Learned estimates of DFT results for materials that may not exist (not calculations)

Calculations on MoCu₃ on top of Al₂O₃ with ML-r²SCAN (remark: a learned potential made the glass; this method failed a lab check) yield an EWF of 4.08 eV.

Calculations on VTi on top of SiO₂ with ML-r²SCAN (remark: a learned potential made the glass; this method failed a lab check) yield an EWF of 3.79 eV.

With ML-r²SCAN, we obtain for Pd3W on amorphous SiO2 (remark: a learned potential made the glass; this method failed a lab check) an EWF of 4.47 eV.

Calculations on AlAu on top of Al₂O₃ with ML-r²SCAN (remark: a learned potential made the glass; this method failed a lab check) yield an EWF of 4.04 eV.